compound; space group; system; theory; result
PScSe2Te2; P-1; temp. 300 K; ML-r2SCAN+rVV10; lattice thermal conductivity κl in the absence of isotopic disorder 1.37 W/(m·K)
AsCd8I4P2Sb; P1; temperature: 300; ML-r2SCAN+rVV10; κL (avg., isotopically pure, 300 K, r2SCAN-BTE) 0.42 W/(m·K)
Ca4AsNSe; I4mm; at 300 K; ML-DFT-r2SCAN; lattice thermal conductivity κl in the absence of isotopic disorder 2.24 W/(m·K)
BaMgMnS3; Cmcm; temp. 300 K; ML-DFT-r2SCAN; lattice thermal conductivity κl in the absence of isotopic disorder 1.71 W/(m·K)
Li2PtSe2; Cmc21; -; ML-r2SCAN+rVV10; κL (avg., isotopically pure, 300 K, r2SCAN-BTE) 4.5 W/(m·K)
YCu3Co4O12; Im-3; at 300 K; ML-DFT-r2SCAN; lattice thermal conductivity κl in the absence of isotopic disorder 18.7 W/(m·K)
CrF4In; C2/m; temp. 300 K; ML-r2SCAN+U+rVV10; lattice thermal conductivity κl in the absence of isotopic disorder 2.06 W/(m·K)
HgCdSe2; I-42d; at 300 K; ML-r2SCAN+rVV10; lattice thermal conductivity κl in the absence of isotopic disorder 0.55 W/(m·K)